Ta3Nb4Ni6 (space group R-3m) | ML-r2SCAN meta-GGA | resistivity at 300 K: 92 μΩ cm
amorphous Mg63B37 oxide | ML-r2SCAN meta-GGA (remark: a learned potential made the glass) | static dielectric constant: 7.9